| Compound | Space group | System | Method | Defect's deepest level, from the nearer band edge [eV] |
|---|---|---|---|---|
| Zn₂Be₃Te₅ | C2, #5 | hydrogen in an interstitial position | ML-r2SCAN, against HSE06's band edges | 0.73 |